We used a machine-learned model to estimate what the named method would give for every value below; these are not calculations or measurements. Some random noise has been added.

The ML-predicted HSE06 number for the interstitial trapping energy (energy before capture minus energy after, neutral charge states throughout) of one S atom in an interstitial position trapped by the ZnV complex in Ge (Fd-3m) is about 4.20 eV.
The value we adopt for the ML-predicted HSE06 interstitial-to-cluster binding energy of germanium containing one F atom in an interstitial position attached to a dopant-vacancy complex of composition TeV (remark: all defects neutral) is 1.9 eV.
Entry for Cu(111) bonded to SrF2(110) (fluorite structure) with 0.11 ML of Cl in between (remark: this method failed a lab check: a work of adhesion's change between two substrates): ML-predicted r2SCAN+rVV10 work of adhesion (energy per area to part the interface into relaxed surfaces, leaving the impurity where the energy is lower) = 0.4 J/m2.
ML-predicted HSE06 | a single Te atom replacing O and interstitial Pd in adjacent positions in the La2O3 lattice | neutral-pair binding energy | 0.2 eV
Within the ML-predicted HSE06 approximation, the pair binding energy for the first-neighbour pair formed by a single Nb interstitial and the Mn_i defect in ZnSe (F-43m) (remark: all defects neutral) takes the value about 3.05 eV.
Q: What is the ML-predicted r2SCAN segregation energy for an extra Cr atom between lattice sites at the interface that Si(001) forms with Mo (bcc) (remark: an idealized interface)? A: -2.3 eV.
